Estimated by a model fitted to DFT

According to ML-r2SCAN, Ca migration by the vacancy mechanism in SiC (P63mc) (4H, on Si's site, paired with a vacancy of Si, charge -2) has a long-range migration barrier of 3.68 eV. At the ML-r2SCAN level, W atom at an interstitial site in charge state +2 in Ge (Fd-3m) (diamond-cubic) shows a migration barrier of 1.09 eV. According to ML-predicted HSE06, the +2 state of S atom at an interstitial site in SiO2 (α-quartz) has a diffusion barrier of 0.94 eV. According to surrogate r2SCAN, Si_Zn bound to a nearest-neighbour Zn vacancy [-2] in ZnO (wurtzite) has an activation energy for migration of 2.05 eV. According to ML-predicted r2SCAN, Ta_Si bound to a nearest-neighbour Si vacancy in C54 TiSi2 has an energy barrier for diffusion (excluding formation) of 1.66 eV. According to ML-estimated r2SCAN, Fe migration by the interstitial mechanism in C (Fd-3m) (diamond-cubic, charge +1) has a migration enthalpy of 1.83 eV. According to ML-HSE06, Sr on Ca moving with a neighbouring V_Ca with charge -2 in CaF2 (fluorite-type) has a kinetic barrier to long-range diffusion of 2.29 eV. According to ML-estimated r2SCAN, migration of interstitial Mo in HfSiO4 (I41/amd) (zircon-type, charge +6) has a migration barrier of 1.36 eV. According to surrogate r2SCAN, Hf_C with a neighbouring V_C in TaC (rock-salt) has a migration energy of 4.28 eV. At the ML-predicted HSE06 level, C interstitial in the -1 charge state in zinc-blende GaAs shows a migration barrier of 0.89 eV. At the ML-HSE06 level, substitutional Fe on the Zn sublattice diffusing with a Zn vacancy, q = 0 in zinc-blende ZnTe shows a migration barrier of 1.4 eV. At the ML-r2SCAN level, migration of interstitial Mo in GeO2 (P3121) (α-quartz, charge +1) shows a diffusion barrier of 0.85 eV.